Surrogate-model predictions

- beta-Ga2O3 (space group C2/m), F on O's site next to Te on O's site: ML-HSE06 (remark: shallow levels aren't counted) transition level (5+/3+) above Ev 0.6 eV
- germanium (Ge), C interstitial defect paired with Cl at a substitutional site: ML-HSE06 (remark: shallow levels aren't counted) donor level (+/0) above Ev 0.62 eV